formula; method; valence band discontinuity ΔEv (positive if higher in BeTe) [eV]
F-43m BeTe(111)B on Fd-3m Si(111); ML-r2SCAN+rVV10 with HSE06 band edges; -0.50